Estimated by a model fitted to DFT

1. Pmmn RuB2(001) on P3221 SiO2(10-10): ML-predicted r2SCAN+rVV10 (remark: this method failed a lab check: work of separation) W_sep 2.28 J/m2